Si-La-O-N glass (cation ratio Si:La = 95:5, N/(N+O) = 0.06) was studied in ML-HSE06 hybrid DFT (remark: a learned potential made the glass), where its predicted gap with tail states equals 5.23 eV.